Output of a DFT surrogate for materials that may not exist (not calculations).

We ran ML-r2SCAN meta-GGA on KCuF3 [P21/c] and found that its predicted minimum direct band gap is 1.38 eV.